Formula  Symmetry  Functional  Remark  Result
B12H12Mg  No. 123  ML-DFT-r2SCAN  -  shear modulus G 9.9 GPa
Ag3MnTe5TiTl  No. 2  ML-r2SCAN+rVV10  -  formation energy -0.35 eV/atom
amorphous 47.3Y2O3–31.2Al2O3–21.4SrO (mol%)  -  ML-DFT-HSE06  a learned potential made the glass  predicted bandgap with tail states 4.96 eV
KTaxSb1−xO3 (x = 0.5)/KTaO3 heterostructure, strained to KNb0.5Sb0.5O3 (001)  -  an ML model of a dielectric-dependent hybrid + SOC  this method failed a lab check  hole barrier from the first layer into the second layer -0.27 eV